Neural-network predictions for materials that may not exist (not calculations).

Mg4Sc3Ga in R-3m, #166; ML-r2SCAN meta-GGA; ħω_p 3.11 eV
Ca3La6Y2Al6Pd2 in Pm-3m, #221; ML-r2SCAN meta-GGA; ħω_p 2.05 eV
Ca6Mg5Zn in Cmmm, #65; ML-r2SCAN meta-GGA; ħω_p 4.85 eV
Mg3Ir7 in C2/m, #12; ML-r2SCAN meta-GGA; ħω_p 3.70 eV
YZrCo4 in R3m; ML-r2SCAN meta-GGA; ħω_p 2.74 eV
ScFePd4Sb2 in P4/mmm, #123; ML-r2SCAN meta-GGA; ħω_p 3.70 eV
IrSbSn in P4/nmm, #129; ML-r2SCAN, from the Fermi surface; mean plasma energy ħω_p 4.53 eV
Ni21SnSb3Pt in P4/mmm; ML-r2SCAN meta-GGA; ħω_p 2.82 eV